Rough figures, taken from calculations and perturbed at random.

In the approximate r2SCAN meta-GGA description of migration of the H interstitial in polar orthorhombic hafnia (-1 charge state), the upper bound on the migration barrier (within the (0 1 0) plane) is about 1.5 eV.
The approximate r2SCAN meta-GGA functional places the upper bound on the migration barrier (in all three dimensions) for migration of the Mn interstitial in rutile germania (+3 charge state, unpaired electrons: 4) at 1.43 eV.
The table lists the approximate r2SCAN meta-GGA upper bound on the migration barrier (in all three dimensions) for migration of the La interstitial in anatase titania (+3 charge state) as 1.85 eV.
Estimated upper bound on the migration barrier (in all three dimensions) for Sb migration by the interstitial mechanism in SnO2 (P42/mnm, rutile, charge +5) (remark: In r2SCAN a form with the displaced host atom further from the guest, or the host further rearranged, lies up to 0.4 eV below the lowest compact form) (approximate r2SCAN meta-GGA): about 1.74 eV.
We report the approximate r2SCAN meta-GGA upper bound on the migration barrier (in all three dimensions) for vacancy-assisted diffusion of substitutional F on O sites in β-gallium(III) oxide (+3 charge state) (remark: The guest and the vacancy have formal charges of one sign, so they may repel, and be kept together only by the definition) as 3.3 eV.
Result for Mn migration by the interstitial mechanism in Ga2O3 (C2/m, β-phase, charge +3, unpaired electrons: 4), approximate r2SCAN meta-GGA level, upper bound on the migration barrier (in all three dimensions): 1.54 eV.
Within the approximate r2SCAN meta-GGA approximation, the upper bound on the migration barrier (in all three dimensions) for vacancy-assisted diffusion of substitutional N on O sites in garnet Y3Al5O12 (-1 charge state) (remark: At the highest saddle the closed shell isn't the lowest electronic state) takes the value 3.9 eV.
Property: upper bound on the migration barrier (in all three dimensions); system: migration of the S interstitial in α-quartz silicon dioxide (-2 charge state); approximate r2SCAN meta-GGA value: about 0.58 eV.
With exchange and correlation described by approximate r2SCAN meta-GGA, the upper bound on the migration barrier (in all three dimensions) for Cr migration by the interstitial mechanism in YOF (R-3m, rhombohedral, charge +3, unpaired electrons: 3) (remark: r2SCAN's barrier changed by +0.56 eV from the smaller supercell to the larger, so it may not be converged in the cell's size; In r2SCAN the search met a form with two or more host atoms on other elements' sites, 2.6 eV under the path's top) is 4.39 eV.
We consider migration of the Ga interstitial in θ-aluminum oxide (+1 charge state), for which the approximate r2SCAN meta-GGA upper bound on the migration barrier (within the (0 0 1) plane) is about 2.66 eV.
When migration of the He interstitial in rutile titania (neutral) is treated with approximate r2SCAN meta-GGA, the upper bound on the migration barrier (in all three dimensions) is 1.11 eV.
In approximate r2SCAN meta-GGA, the upper bound on the migration barrier (in all three dimensions) associated with migration of the S interstitial in rhombohedral lithium tantalate (-2 charge state) (remark: In r2SCAN a form with the displaced host atom further from the guest, or the host further rearranged, lies up to 0.3 eV below the lowest compact form; The lowest form's or the saddle's largest moves, in the smaller cell and then in HSE06, add up to over 0.8 Å, so HSE06's value is less sure) is 0.7 eV.
This section concerns migration of the Fe interstitial in bulk 2H-tungsten diselenide (+1 charge state, unpaired electrons: 3), whose upper bound on the migration barrier (in all three dimensions) in approximate r2SCAN meta-GGA is about 2.29 eV.
For the upper bound on the migration barrier (in all three dimensions) for O migration by the interstitial mechanism in SiC (P63mc, 4H, charge -2), the approximate r2SCAN meta-GGA value is 3.1 eV.
The upper bound on the migration barrier (in all three dimensions) that approximate r2SCAN meta-GGA assigns to migration of the Sb interstitial in zircon-type hafnium orthosilicate (-1 charge state) is about 0.8 eV.
In the case of migration of the In interstitial in θ-aluminum oxide (+1 charge state), the upper bound on the migration barrier (within the (1 0 0) plane) from approximate r2SCAN meta-GGA is about 3.1 eV.
Q: What is the approximate r2SCAN meta-GGA upper bound on the migration barrier (in all three dimensions) for K migration by the interstitial mechanism in Ga2O3 (C2/m, β-phase, charge +1)? A: 2.37 eV.
The approximate r2SCAN meta-GGA value of the upper bound on the migration barrier (in all three dimensions) for Pt migration by the interstitial mechanism in InGaAs2 (P-4m2, ordered zinc-blende, charge +1, unpaired electrons: 1) (remark: The search reached its limit of time before it had tried every likely hop, so a lower path is likelier than usual) is about 1.40 eV.
